| crystal | space group | method | plasma frequency ωp [eV] |
|---|---|---|---|
| ordered SrMg8Al7.5Ga1.5 | Cmcm, orthorhombic | ML-DFT (r2SCAN) | 3.23 |
| Ba6AuTe5 | C2/m, monoclinic | ML-r2SCAN+rVV10 | 1.26 |
| ScHfW4 | F-43m | ML-DFT (r2SCAN) | 4.51 |
| Mg2Pt3Sn | Cmmm | ML-DFT (r2SCAN) | 6.33 |